{"formula": "B₂Se₃(101̄7) surface", "sg": "R3̄c, No. 167", "xc": "ML-r²SCAN", "ionization potential (IP) [eV]": 5.70}
{"formula": "Fm-3m SrF2(110) on P-62m ZnAs(10-10)", "xc": "ML-r²SCAN+rVV10 with HSE06 band edges", "valence band step from the substrate to the film [eV]": -5.71}